Machine-learning estimates.

formula	space group	theory	result
RePt	Pmma	ML-r2SCAN, from the Fermi surface	mean plasma frequency 5.2 eV
Ba2Cu4PSn3	P-4m2	ML-r2SCAN	estimated VBM–CBM gap 0.0 eV